Properties predicted by machine learning for real and hypothetical materials:

* Fe<sub>4</sub>Cr<sub>3</sub>MnLa<sub>2</sub>C<sub>4</sub> [Cm, monoclinic]: ML-DFT-PBEsol shear modulus 77 GPa
* GdGaOS2 [Pbcm], (011) surface, from the bulk band edges: ML-DFT-HSE06 VBM depth below vacuum 6.30 eV